Machine-learning estimates for materials that may not exist:

crystal & space group & functional & reflectance (650 nm) [%] \\
\hline
Nb4GaC2P & P-6m2, No. 187 & ML-r²SCAN & 50.3 \\
BaPt5Ga7 & Imm2, No. 44 & ML-r²SCAN & 60.6 \\
Mn2PuO6 & I4/mmm, No. 139 & ML-r2SCAN+U & 25.6 \\
La2CuN & Amm2, No. 38 & ML-r²SCAN & 45.8 \\
TiAuGaTc & Pmmm, No. 47 & ML-r²SCAN & 53.6 \\
Sr2Al7Ga8Ag2Au3 & Cmc21, No. 36 & ML-r²SCAN & 65.6 \\
Ba6Rh2Au & P-31m, No. 162 & ML-r²SCAN & 43.8 \\
Y2ZrMgPt2Zn3 & Amm2 & ML-r²SCAN & 59.2 \\
BaCu2GaAs & I4mm, No. 107 & ML-r²SCAN & 44.2 \\
Ge2NiSn & P21/m, No. 11 & ML-r²SCAN & 63.8 \\
Hf2ScRh6 & P6/mmm & ML-r²SCAN & 56.7 \\
YAuSi & P-62m & ML-r²SCAN & 48.2 \\
Pd6Mg2Te & P-62m & ML-r²SCAN & 59.0 \\
ScInIrZn & Cmcm, No. 63 & ML-r²SCAN & 52.9 \\
ScRh4In3 & I4/mmm & ML-r²SCAN & 50.0 \\
La3Be2Si4 & C2/m, No. 12 & ML-r²SCAN & 48.2 \\
NbNiSi & P-62m, No. 189 & ML-r²SCAN & 52.3 \\
Ca2Ni4Ga3Sn & P-4m2, No. 115 & ML-r²SCAN & 66.4 \\
Yb3V4In10Co4Ge23 & Cm, No. 8 & ML-r²SCAN & 55.1 \\
Hf24Zr7Sc2Fe7 & P1, No. 1 & ML-r²SCAN & 55.7 \\
Ca2Pd4ZnGe3 & Pnma, No. 62 & ML-r²SCAN & 67.4 \\
Y2Zr3TiRu6 & P3m1, No. 156 & ML-r²SCAN & 54.3 \\
LaZn2Te & R3m & ML-r²SCAN & 46.5 \\
Y2Ni7Sn2Ge2Pt & F-43m & ML-r²SCAN & 54.7 \\